Surrogate-model predictions for materials that may not exist (not first-principles results):

Calculations on silicon-arsenic-selenium glass (11 at.% Si, 35 at.% As and 54 at.% Se) with ML-r2SCAN+D3 (remark: a learned potential made the glass) yield a formation energy per atom (ΔE_f) of -0.13 eV per atom.

With ML-r2SCAN and r2SCAN+rVV10, we obtain for monoclinic Ga2O5 (C2/m) a low-frequency dielectric constant of 10.0.